{"compound": "Ag2BaSiS4", "space_group": "Pmn21, No. 31", "system": "interstitial Ag diffusion, ion charge: 1, path: the easiest", "method": "ML-r2SCAN on a learned potential's paths", "diffusion energy barrier [eV]": 0.09}
{"compound": "NbVGe4", "space_group": "C2/m, No. 12", "system": "Ge vacancy migration, path: the easiest", "method": "ML-r2SCAN on a learned potential's paths", "diffusion energy barrier [eV]": 0.37}
{"compound": "CoGaO3", "space_group": "P63/mmc", "system": "O migration by the vacancy mechanism, charge: -2, path: the easiest", "method": "ML-r2SCAN on a learned potential's paths", "diffusion energy barrier [eV]": 1.89}
{"compound": "Sr5Ta4O15", "space_group": "P-3c1", "system": "Sr migration by the interstitial mechanism, charge: 2, path: the easiest", "method": "ML-r2SCAN on a learned potential's paths", "diffusion energy barrier [eV]": 0.38}
{"compound": "GST147", "space_group": "P-3m1, No. 164", "system": "Te vacancy migration, ion charge: -2, path: the easiest", "method": "ML-r2SCAN+rVV10 on a learned potential's paths", "diffusion energy barrier [eV]": 1.07}
{"compound": "BiCu2SbS4", "space_group": "Pm", "system": "Sb migration by the interstitial mechanism, charge: 2, path: the easiest", "method": "ML-r2SCAN+rVV10 on a learned potential's paths", "diffusion energy barrier [eV]": 0.47}
{"compound": "La4Mn3O8", "space_group": "I4/mmm, No. 139", "system": "interstitial La diffusion, ion charge: 3, path: the easiest", "method": "ML-r2SCAN+U on a learned potential's paths", "diffusion energy barrier [eV]": 3.02}
{"compound": "H24C19N10O3", "space_group": "Amm2, No. 38", "system": "C vacancy migration, ion charge: 3, path: the easiest", "method": "ML-r2SCAN on a learned potential's paths", "diffusion energy barrier [eV]": 1.21}
{"compound": "Mg2TiNbO5N", "space_group": "Pbca, No. 61", "system": "O vacancy migration, ion charge: -2, path: the easiest", "method": "ML-HSE06 on a learned potential's paths", "diffusion energy barrier [eV]": 0.86}
{"compound": "Ca5Mg2V6Zn2O24", "space_group": "R3m", "system": "Mg migration by the vacancy mechanism, charge: 2, path: the easiest", "method": "ML-r2SCAN on a learned potential's paths", "diffusion energy barrier [eV]": 1.54}
{"compound": "Y5Hf5Co5As6P4", "space_group": "P-1, No. 2", "system": "interstitial Hf diffusion, ion charge: 1, path: the easiest", "method": "ML-r2SCAN+rVV10 on a learned potential's paths", "diffusion energy barrier [eV]": 1.57}
{"compound": "dirubidium trimolybdate", "space_group": "C2/c, No. 15", "system": "Mo vacancy migration, ion charge: 2, path: the easiest", "method": "ML-r2SCAN on a learned potential's paths", "diffusion energy barrier [eV]": 1.65}